These calculated values have been blurred a little, so none is exact

Q: What does approximate HSE06 give for substitutional zirconium on the aluminum sublattice beside zirconium on the aluminum site in alpha-Al2O3 in R-3c?
A: The binding energy of the pair in charge state -2 is 2.27 eV.

Q: What does approximate HSE06 give for the nearest-neighbour pair of a vacancy on the Si sublattice and one Ti atom in place of a host Hf atom in hafnon, HfSiO4 (remark: Ti_Hf–v_Si can rearrange into a lower defect; v_Si can rearrange into a lower defect)?
A: The binding energy of the pair in charge state -3 is 1.42 eV.

Task: estimate the approximate HSE06 result for B on Si's site next to B on Si's site in β-Si3N4 (remark: the host may rearrange around B_Si–B_Si(+1)).
Answer: binding energy (positive if they attract) (B_Si(0) + B_Si(0) + h⁺ → B_Si–B_Si(+1)) 1.51 eV

Q: What does approximate HSE06 give for the Sn_Ge-O_i pair in diamond-cubic Ge in Fd-3m?
A: The neutral binding energy is -0.69 eV.

Task: estimate the approximate HSE06 result for the As-on-Si substitution in the first coordination shell of C occupying one Si site in 4H-SiC in P63mc.
Answer: binding energy (positive if they attract) (between neutral defects) 0.18 eV

Task: estimate the approximate HSE06 result for a single Nb atom replacing Hf in the first coordination shell of substitutional N on the O site in monoclinic HfO2 (remark: the host may rearrange around N_O–Nb_Hf(+4)).
Answer: E_C − ε(+4/+3) 4.09 eV

Task: estimate the approximate HSE06 result for a single Zn atom replacing Ga immediately neighbouring a single N atom replacing O in InGaZnO4 in P2/m (an ordered alloy) (remark: the host may rearrange around N_O–Zn_Ga(+4); N_O–Zn_Ga(+4) may not be converged; N_O(+4) may not be converged).
Answer: binding energy (positive if they attract) (N_O(+4) + Zn_Ga(0) → N_O–Zn_Ga(+4)) 1.54 eV

Task: estimate the approximate HSE06 result for strontium replacing a zirconium atom beside lanthanum on the zirconium site in monoclinic ZrO2 (remark: the host may rearrange around La_Zr–Sr_Zr(0); the host may rearrange around La_Zr–Sr_Zr(-1)).
Answer: 0/-1 ionization level above the VBM 0.72 eV